Estimated by a model fitted to DFT

ML-HSE predicts that Be on Zr's site next to interstitial O in HfZrO4 [Pc] (an ordered alloy) has a binding energy of the complex ((Be_Zr-O_i)^{•} from Be_Zr^{•} + O_i^{×}, positive means attraction) of 2.06 eV.
ML-estimated HSE predicts that In diffusing interstitially in ZnTe [F-43m] (zinc-blende, +3 charge state) has a migration barrier of 1.26 eV.
ML-estimated HSE gives a complex of Li in an interstitial position and vanadium in an interstitial position in zinc-blende GaAs (remark: shallow levels aren't counted) a transition level ε(3+/2+) measured from the VBM of 0.08 eV.
ML-predicted r²SCAN gives migration of the Zr_C–V_C pair in SiC [F-43m] (3C, +4 charge state) a migration barrier of 5.65 eV.
surrogate HSE predicts that a complex of In substituting for Ga and Mn in an interstitial position in monoclinic Ga2O3 has a binding energy of the complex ((In_Ga-Mn_i)^{•••} from In_Ga^{×} + Mn_i^{•••}, positive means attraction) of -0.09 eV.
estimated HSE gives Pd on Si's site next to interstitial Si in diamond cubic Si [Fd-3m] (remark: shallow levels aren't counted) a transition level ε(+/0) measured from the VBM of 0.49 eV.
ML-estimated HSE gives a complex of Co in an interstitial position and Cu in an interstitial position in cubic diamond (C) (remark: shallow levels aren't counted) a transition level ε(2+/+) measured from the VBM of 1.66 eV.
estimated HSE predicts that Ni migration by the vacancy mechanism in HfO2 [P21/c] (monoclinic, on Hf's site, paired with a vacancy of Hf, charge +2) has a migration barrier of 3.38 eV.
ML-estimated HSE gives a complex of As substituting for In and Sb substituting for In in zinc-blende InP (remark: shallow levels aren't counted) a transition level ε(3+/2+) measured from the VBM of 0.1 eV.
ML-predicted r²SCAN gives Au diffusing interstitially in SiO2 [P3221] (α-quartz, +3 charge state) a migration barrier of 0.58 eV.
ML-estimated HSE gives a complex of Si substituting for O and Sn substituting for Ga in InGaZnO4 [P2/m] (modeled as an ordered alloy) a binding energy of the complex ((Si_O-Sn_Ga)^{•••••} from Si_O^{••••} + Sn_Ga^{•}, positive means attraction) of -1.32 eV.
ML-HSE gives a complex of N substituting for O and S substituting for O in cubic Sc2O3 (remark: shallow levels aren't counted) a transition level ε(5+/3+) measured from the VBM of 1.08 eV.
ML-r²SCAN predicts that As diffusing interstitially in GaP [F-43m] (zinc-blende, +3 charge state) has a migration barrier of 1.48 eV.
ML-HSE predicts that a complex of Hf substituting for Ga and a native Ga interstitial in wurtzite GaN [P63mc] has a binding energy of the complex ((Hf_Ga-Ga_i)^{••} from Hf_Ga^{•} + Ga_i^{•}, positive means attraction) of -0.09 eV.
ML-predicted r²SCAN gives migration of the La_Mo–V_Mo pair in Mo [Im-3m] (bcc) a migration barrier of 1.78 eV.
estimated HSE predicts that a complex of B substituting for Ti and Cr in an interstitial position in rutile TiO2 [P42/mnm] (remark: shallow levels aren't counted) has a transition level ε(+/0) measured from the VBM of 2.41 eV.
ML-HSE predicts that a complex of C substituting for O and vanadium in an interstitial position in hexagonal La2O3 (remark: shallow levels aren't counted) has a transition level ε(0/-) measured from the VBM of 3.73 eV.
ML-HSE predicts that a complex of Zn substituting for Zr and K in an interstitial position in monoclinic ZrO2 [P21/c] has a binding energy of the complex (Fermi level at the host's own trapped hole's level, positive means attraction) of 0.5 eV.
estimated r²SCAN gives Te diffusing interstitially in In2O3 [Ia-3] (bixbyite, +2 charge state) a migration barrier of 1.27 eV.
ML-predicted HSE predicts that a complex of Ga substituting for N and Mn substituting for B in h-BN [P63/mmc] has a binding energy of the complex ((Ga_N-Mn_B)′′ from Ga_N′ + Mn_B′, positive means attraction) of 1.03 eV.
ML-predicted r²SCAN predicts that migration of the Fe_Ni–V_Ni pair in Ni [Fm-3m] (fcc) has a migration barrier of 1.21 eV.
surrogate r²SCAN predicts that migration of the S_O–V_O pair in BeO [P63mc] (wurtzite, +2 charge state) has a migration barrier of 2.65 eV.
ML-estimated HSE gives a complex of B substituting for Al and Se substituting for O in sapphire (Al2O3) a binding energy of the complex (neutral defects, positive means attraction) of 1.26 eV.
ML-estimated HSE gives a complex of P substituting for Se and Zr substituting for W in 2H-WSe2 [P63/mmc] (remark: shallow levels aren't counted) a transition level ε(2-/3-) measured from the VBM of 1.24 eV.